Surrogate-model predictions

At the ML-estimated r²SCAN+rVV10 level, a Bi (01$\bar{1}$2)/SmRh (110) stack shows an interfacial work of separation of 1.68 J/m². According to ML-estimated r²SCAN+rVV10, a ScSb (100)/BaCu$_2$S$_2$ (100) stack (remark: this method failed a lab check: work of separation) has an interfacial work of separation of 1.36 J/m².